1. Y₂CuPt₃Ge₄ (P4̄m2): ML-r2SCAN imaginary part of the interband dielectric function at 2 eV 10.9
2. Ni2Ge4TeAuSeS (P3m1): ML-r2SCAN imaginary part of the interband dielectric function at 2 eV 20.9
3. SiPtAs (P6̄2m): ML-r2SCAN imaginary part of the interband dielectric function at 2 eV 15.5
4. Sr₄In₃Nb (Pmm2): ML-r2SCAN imaginary part of the interband dielectric function at 2 eV 14.4